Rough figures, taken from calculations and perturbed at random

monoclinic HfO2 (P21/c), In replacing a Hf atom next to S on the O site
functional: approximate HSE06
remark: a level of In_Hf–S_O may be missing
charge-conserving binding energy for In_Hf(-1) + S_O(0) → In_Hf–S_O(-1): 0.85 eV